Machine-learning estimates, not calculations

crystal & method & remark & work of separation W_sep [J m-2] \\
\hline
Ac(100) (Fm-3m) on top of InGaAs2(112) (P-4m2) [zincblende (110)] & estimated r²SCAN+rVV10 & this method failed a lab check: work of separation & 1.7 \\
BP(100) (F-43m) on top of Cs2HgO2(001) (I4/mmm) & estimated r²SCAN+rVV10 & - & 3.5 \\
CuGaSe2(110) (I-42d) on top of ZrSe3(001) (P2_1/m) & estimated r²SCAN+rVV10 & - & 0.3 \\
P4/mbm Mo3B2(201) on F-43m LiZnN(110) & estimated r²SCAN+rVV10 & this method failed a lab check: work of separation & 3 \\
CuSe2(101) (Pnnm) on top of Co2MnAl(100) (Fm-3m) & estimated r²SCAN+rVV10 & - & 3 \\
F-43m AlP(111)A on P-3m1 ZrS2(0001) & estimated r²SCAN+rVV10 & - & 0.8 \\
P63/mmc Hf(0001) on F-43m GaP(110) & estimated r²SCAN+rVV10 & this method failed a lab check: work of separation & 2.8 \\
ScS(100) (Fm-3m) on top of HfS3(001) (P2_1/m) & estimated r²SCAN+rVV10 & this method failed a lab check: work of separation & 1.3 \\
KYS2(10-14) (R-3m) on top of BaSnO3(100) (Pm-3m) & estimated r²SCAN+rVV10 & - & 2.1 \\
Fm-3m Au(100) on I-4 Zr3Te(100) & estimated r²SCAN+rVV10 & - & 3.1 \\
LaRu2(111) (Fd-3m) on top of PbI2(0001) (P6_3mc) [4H polytype] & estimated r²SCAN+rVV10 & this method failed a lab check: work of separation & 1.1 \\
MgCu2(111) (Fd-3m) on top of PdP2O6(010) (Pmna) & estimated r²SCAN+rVV10 & this method failed a lab check: work of separation & 1.4 \\
ScSi(010) (Cmcm) on top of YMg(100) (Pm-3m) & estimated r²SCAN+rVV10 & - & 2.5 \\
Fm-3m LiBr(110) on P4/nmm Bi2OS2(001) & estimated r²SCAN+rVV10 & - & 0.3 \\
LaRhO3(100) (Pnma) on top of CaTiO3(100) (Pnma) & estimated r²SCAN+rVV10 & - & 3.1 \\
Al3Sc(111) deposited on YB2(10−11) (aluminium diboride type) & estimated r²SCAN+rVV10 & this method has passed no lab check, and failed one on pairs that react & 2.4 \\